formula; space group; case; method; remark; result
InAs/In0.5Al0.5As0.4375P0.5625 heterojunction on In0.25Ga0.75As(001); -; -; ML-HSE06 + spin-orbit coupling; this method failed a lab check; ΔE_c (In0.5Al0.5As0.4375P0.5625 relative to InAs) 0.9 eV
Re (0001)/Al-terminated LiAlO2 (101) interface; -; -; ML-r2SCAN+rVV10 with HSE06 band edges; -; Schottky barrier Φ_n 3.2 eV
C28H46Mn; P-1; -; ML-HSE06; -; estimated band gap 3.4 eV
Cs3TlTc2O8; C2/m; -; ML-r2SCAN; -; m_e* 6 m0
non-crystalline 28.3Al2O3·51SiO2·9.7Y2O3·11SrO; -; -; ML-r2SCAN; a learned potential made the glass; energy of formation -3.2 eV/atom
a-Co54Ir27Si19; -; -; ML-r2SCAN; "a learned potential made the glass; the modulus is about 15% above a fully relaxed glass's"; Young modulus 164 GPa
Ca3WO6(01-12) surface; R3; -; ML-r2SCAN; -; surface energy 1.1 J/m²
BaF2 (110)/Ca3WO6 (10-1) junction; -; -; ML-r2SCAN+rVV10 with HSE06 band edges; -; ΔE_v (BaF2 relative to Ca3WO6) -2.8 eV
amorphous SiO2/HfO2 with an oxide layer of 75% Mo and 25% Gd; -; -; ML-r2SCAN; "a learned potential made the glass; this method failed a lab check; the HfO2 is largely crystalline"; V_th shift -0.27 V
V; Im-3m; dilute Ag solute; ML-r2SCAN; -; enthalpy of solution from the pure element 1.0 eV
Sc5As4; R-3m; (10-17) surface; ML-r2SCAN+rVV10; -; workfunction 3.7 eV
non-crystalline 75BaO·17HfO2·8SiO2; -; -; ML-r2SCAN with HSE06's shift; "a learned potential made the glass; this method failed a lab check"; estimated optical band gap (Tauc) 4.3 eV
LaAg2O4(001) surface; C2/c; from the bulk band edges; ML-HSE06; -; VBM depth below vacuum 6.0 eV
KIn(CO3)2; R-3; -; ML-r2SCAN and HSE06; -; low-frequency dielectric constant 7
In7GaP8(100) surface; F-43m; from the bulk band edges; ML-HSE06; -; VBM depth below vacuum 5.1 eV
Ag2MgSnS4; P-42m; -; ML-HSE06 with spin-orbit coupling where it matters, over all directions; -; m_e* 0.23 m0
K3AuO2; C2/c; Au migration by the vacancy mechanism, charge: 3, path: the easiest; ML-r2SCAN+U on a learned potential's paths; -; migration energy ΔE_m 1.3 eV
Mg2TiTa3; P4/mmm; -; ML-r2SCAN; -; Drude plasma energy ħΩ_p 4.0 eV
Ca3Sc2N4; C2/c; N on Sc's site, in the growth that favours it most; ML-r2SCAN with HSE06 band edges; further charges may be stable; energy of defect formation with the Fermi level at the gap centre 4.6 eV
Y3BeCrS7; P63; -; ML-r2SCAN; -; bulk modulus 67 GPa
Rh4SiP; R-3m; -; ML-r2SCAN; -; estimated band gap 0.0 eV
bilayer NbTe2I2; -; -; ML-r2SCAN+rVV10; this method failed a lab check; interlayer separation energy 0.24 J/m²
Dy4Sc2Ga6Ni3Sn12; P4/mmm; -; ML-r2SCAN; -; bulk modulus 77 GPa
La2ZrWRu4; R-3m; (01-12) surface; ML-LDA; -; workfunction 3.1 eV
amorphous Y52La38Sr10 oxynitride with 20% N; -; -; ML-r2SCAN+rVV10; a learned potential made the glass; formation energy E_f -3.2 eV/atom
NbFeSb(121) surface; Pnma; -; ML-RPBE; -; energy of hydrogen adsorption with the revised Perdew–Burke–Ernzerhof (RPBE) functional -0.7 eV
P3PdS15Cl5; P1; -; ML-HSE06; -; ε_∞ 4.2
SiAsO; P-1; -; ML-optB86b-vdW; -; estimated band gap 0.7 eV
Ba2ScTaS6; P21/c; S vacancy, in the growth that favours it most; ML-r2SCAN with HSE06 band edges; further charges may be stable; energy of defect formation with the Fermi level at the gap centre -0.8 eV
Ti2GaGe(10-1) surface; P21/m; -; ML-RPBE; -; energy of oxygen adsorption with the revised Perdew–Burke–Ernzerhof (RPBE) functional -1.1 eV
La3Hf6Pb2IO24; P-1; -; ML-HSE06; -; E_form -2.8 eV/atom
Y7H2O7F5; P-1; -; ML-HSE06; -; estimated band gap 5.4 eV